Estimates from a network trained on simulations for materials that may not exist (not first-principles results).

crystal & method & remark & hole barrier from the first layer into the second [eV] \\
\hline
interface of Al0.875Ga0.125As0.9375Sb0.0625 with ZnS0.375Te0.625 (substrate: GaAs(110)) & ML-HSE06 + spin-orbit coupling & this method failed a lab check & 0.0 \\
In0.75Ga0.25As0.6875P0.3125/In0.6875Al0.3125As0.4375Sb0.5625 on InAs(110) & ML-HSE06 + spin-orbit coupling & this method failed a lab check & -0.4 \\
interface of In0.125Al0.875As0.9375Sb0.0625 with Zn0.75Mg0.25Se (substrate: InP(001)) & ML-HSE06 + spin-orbit coupling & this method failed a lab check & 0.8 \\
interface of Al0.625Ga0.375P with AlAs0.625P0.375 (substrate: GaAs(001)) & ML-HSE06 + spin-orbit coupling & this method failed a lab check & 0.0 \\